{"formula": "BeAu on F-terminated diamond(001)", "xc": "ML-r²SCAN", "specific interfacial energy [J/m2]": -3.35}
{"formula": "tetragonal Sr5AlPd4", "sg": "P4/mmm, no. 123", "xc": "ML-r²SCAN", "estimated band gap [eV]": 0.00}
{"formula": "MgZr on amorphous Al2O3", "xc": "ML-r²SCAN", "remark": "a learned potential made the glass", "unrelaxed work of separation [J/m2]": 1.83}
{"formula": "orthorhombic Sn3SiO8", "sg": "Immm, no. 71", "case": "silicon antisite on the tin site (Si_Sn)", "xc": "ML-DD-RSH-CAM", "remark": "further charges may be stable", "ε(+/0) − E_v [eV]": 1.46}